Values estimated by a neural network for real and hypothetical materials (not simulated directly):

According to ML-r²SCAN, tetragonal Hf2PbO6 (space group P4_2/mnm) has a predicted electronic band gap of 2.14 eV.